Surrogate-model predictions

1. hexagonal C(0001)/tetragonal BaNb7O9(001) interface: ML-r2SCAN+rVV10 work per unit area to separate the interface into two free surfaces 0.82 J m-2
2. hexagonal Pt2Ge(10-10)/trigonal ZrTe2(0001) interface: ML-r2SCAN+rVV10 work per unit area to separate the interface into two free surfaces 0.98 J m-2
3. cubic RbF(100)/cubic BaSnO3(110) interface: ML-r2SCAN+rVV10 work per unit area to separate the interface into two free surfaces 0.46 J m-2
4. fcc Au(111)/orthorhombic ZrPtGe(101) interface: ML-r2SCAN+rVV10 work per unit area to separate the interface into two free surfaces 2.59 J m-2
5. Ir(001) on ZrSi2(001) (C49 structure): ML-r2SCAN+rVV10 (remark: this method has passed no lab check, and failed one on pairs that react) reversible work per unit area to separate the interface into two free surfaces 4.87 J m-2
6. tetragonal CoSn2(110)/hcp Os(10-11) interface: ML-r2SCAN+rVV10 work per unit area to separate the interface into two free surfaces 3.87 J m-2
7. cubic ScAl3(111)/cubic NdSe(100) interface: ML-r2SCAN+rVV10 work per unit area to separate the interface into two free surfaces 1.4 J m-2
8. rhombohedral CaGa2As2(11-20)/cubic ScF3(110) interface: ML-r2SCAN+rVV10 work per unit area to separate the interface into two free surfaces 0.65 J m-2
9. Fm-3m CaO(100) on I4/mmm Ca4Sb2O(001): ML-r2SCAN+rVV10 work per unit area to separate the interface into two free surfaces 0.78 J m-2
10. cubic Sr3SnO(110)/α-Ti2Se(100) interface: ML-r2SCAN+rVV10 work per unit area to separate the interface into two free surfaces 1.16 J m-2
11. WC-type MoP(0001)/orthorhombic ScGe(010) interface: ML-r2SCAN+rVV10 work per unit area to separate the interface into two free surfaces 3.48 J m-2
12. Pm-3n V3Si(100) on I4/mcm Ir3Si(001): ML-r2SCAN+rVV10 work per unit area to separate the interface into two free surfaces 5.76 J m-2